Estimates for ideal, clean interfaces

## PdSi(101) (Pnma)/PdSe2(001) (Pbca) interface
ML-r2SCAN+rVV10 results
remark: this method failed a lab check: work of separation
W_sep: 0.91 J m⁻²